Task: estimate the ML-r2SCAN on a learned potential's paths result for vacancy-mediated Pt self-diffusion in TiPt$_{8}$ (I4/mmm) (path: the easiest).
Answer: migration barrier 1.55 eV